Surrogate-model predictions

We ran surrogate r2SCAN on As on the O site paired with a O vacancy in charge state -1 in ZrO2 (space group P42/nmc) (tetragonal) and found that its energy barrier for diffusion (excluding formation) is 2.99 eV.

We ran ML-estimated r2SCAN on O_Si + V_Si complex in charge state +1 in 4H-SiC and found that its diffusion barrier is 6.92 eV.